Machine-learning estimates, not calculations

compound, theory, work of separation [J/m²]
ZnSiAs2(110)/MoO3(100), estimated r²SCAN+rVV10, 0.69
ZrMo2(110)/Ru(10-10), estimated r²SCAN+rVV10, 5.26
ScGe(111)/Hf(0001), estimated r²SCAN+rVV10, 3.12
LaNi2(100)/Ti2O(0001), estimated r²SCAN+rVV10, 3.74